| crystal | theory | remark | electron barrier [eV] |
|---|---|---|---|
| monolayer ZrSe3 on TaN(100) | ML-r2SCAN+rVV10 with HSE06 band edges | this method failed a lab check | 0.3 |
| tantalum nitride (110)–WSSe monolayer (Se side down) interface | ML-r2SCAN+rVV10 with HSE06 band edges | this method failed a lab check | 0.6 |
| monolayer Sb2Te3 on VSe2 | ML-r2SCAN+rVV10 with HSE06 band edges | this method failed a lab check | 0.4 |
| cadmium(101̄0)–germanium selenide monolayer interface | ML-r2SCAN+rVV10 with HSE06 band edges | this method failed a lab check | 0.8 |
| monolayer MoS2 on Ru(10-10) | ML-r2SCAN+rVV10 with HSE06 band edges | this method failed a lab check | 0.8 |
| osmium(0001)–zirconium nitride chloride monolayer interface | ML-r2SCAN+rVV10 with HSE06 band edges | this method failed a lab check | 0.4 |
| Ta₂Se–zirconium nitride chloride monolayer interface | ML-r2SCAN+rVV10 with HSE06 band edges | this method failed a lab check | 0.2 |
| ruthenium aluminide (110)–WSi₂N₄ monolayer interface | ML-r2SCAN+rVV10 with HSE06 band edges | this method failed a lab check | 1.2 |